Within an ML model of the study of adsorption in HSE06+D4 (starting from r2SCAN+rVV10's structures), the (100) surface of Pd5Se2 (C2/c) is found to have a H* adsorption energy ΔE_ads (hybrid DFT, HSE06+D4) of -0.3 eV.
Within ML-r2SCAN+rVV10, amorphous CoSiN (atomic ratio Co:Si:N = 60:21:19, ρ = 1.998 g/cm³) (remark: a learned potential made the glass) is found to have a Young modulus of 167 GPa.
Within ML-r2SCAN, Gd2Fe2BiO7 (#227) is found to have a formation energy of -2.3 eV/atom.
Within ML-r2SCAN+rVV10 with HSE06 band edges, LaAsTe(101) on top of CuInS2(110) is found to have an E_v(LaAsTe) - E_v(CuInS2) of 0.7 eV.
an a-Ga0.8Ti0.2O1.16N0.29/GaSb stack was studied in ML-r2SCAN with hybrid band edges (remark: a learned potential made the glass; this method failed a lab check), where its conduction band discontinuity (Ga0.8Ti0.2O1.16N0.29 minus GaSb) equals 0.6 eV.
A dilute Ga solute in In (I4/mmm) was studied in ML-r2SCAN, where its ΔH_sol (elemental solute reference) equals 0.4 eV.
A dilute Ga solute in Mn (I-43m) was studied in ML-r2SCAN, where its ΔH_sol (elemental solute reference) equals -0.8 eV.
Within ML-r2SCAN and r2SCAN+rVV10, KTbS2 (#166) is found to have an electronic part of the relative permittivity (ε_el) of 4.6.
bilayer HgIn2S4 was studied in ML-r2SCAN+rVV10 (remark: this method failed a lab check), where its work of adhesion equals 0.44 J/m².
RbC6HO4Cl2·2H2O (P21/c) was studied in ML-r2SCAN+rVV10, where its electron band mass equals 4 mₑ.
K2ZnH2F8 (#14) was studied in ML-r2SCAN+U and HSE06, where its static dielectric constant ε_0 equals 5.5.
Within ML-r2SCAN, W16Mo15Ga (Immm) is found to have a formation energy of 0.0 eV/atom.
amorphous SiC:H (21 at.% Si, 55 at.% C and 24 at.% H, ρ = 2.037 g/cm³) was studied in ML-r2SCAN (remark: a learned potential made the glass), where its zero-frequency dielectric constant equals 9.
LaSc2N3(10-10) (#194) was studied in ML-r2SCAN+rVV10, where its surface formation energy equals 1.2 J/m².
Within ML-r2SCAN+rVV10, KCaTaTe4 (#11) is found to have an electron band mass of 1.0 mₑ.
Within ML-r2SCANh, chalcopyrite BeSnP2 is found to have a static dielectric constant ε_0 of 11.